Task: estimate the ML-r2SCAN meta-GGA result for LaAu3Sn (space group Cmcm).
Answer: interband ε2 at 1.25 eV 31

Q: What does ML-r2SCAN meta-GGA give for LuPt2Ge (space group Cm)?
A: The interband ε2 at 1.25 eV is 24.

Q: What does ML-r2SCAN meta-GGA give for ZnCdNi2As2 (space group P-43m)?
A: The interband ε2 at 1.25 eV is 12.

Q: What does ML-r2SCAN meta-GGA give for ScInGa3 (space group Pm-3m)?
A: The interband ε2 at 1.25 eV is 47.

Q: What does ML-r2SCAN meta-GGA give for SrNi9Sb5 (space group P63/mmc)?
A: The interband ε2 at 1.25 eV is 28.

Q: What does ML-r2SCAN meta-GGA give for Y28Sc42Fe5B5 (space group Amm2)?
A: The interband ε2 at 1.25 eV is 27.

Q: What does ML-r2SCAN meta-GGA give for Zn6As9Ir3Ru2 (space group P1)?
A: The interband ε2 at 1.25 eV is 19.

Task: estimate the ML-r2SCAN meta-GGA result for ZrTa5Mn6 (space group Cmmm).
Answer: interband ε2 at 1.25 eV 13